Estimates, from a fitted model

Table. ML-estimated refractive index.
CsFeZrO4 1.96
Na2Ni2S2.82Se0.18O12 1.62
BaNa2F4 1.41
Sn0.621Cd0.282Mn0.018Ca0.079F2 1.69
MnGe3Br14 1.94
Co2Y2Si2TeO13 1.91
K0.9Ag0.1FeSe2O8 1.80
MnGeBi2O6 2.23
terbium ruthenate (Tb2Ru2O7) 2.79
N2H8SnF6 1.44
Zn0.9409Co0.0291Mg0.014Fe0.01Ca0.006CO3 1.79
MnNa5O6 2.01
Sr2CoH2Se4O12 1.78
K5SiAs3 2.60
Eu2H3Cl 2.54
MgSrSbF 2.67
Na4TiO4 1.66
MnFe(AsO4)2 1.93
Sm2CdS4 2.45
Na3MnPSnO7 1.67
SrZnFeCl7 1.80
W2Na6O9 1.73
MgN2H6Br2 1.67
AlAs3O9 1.68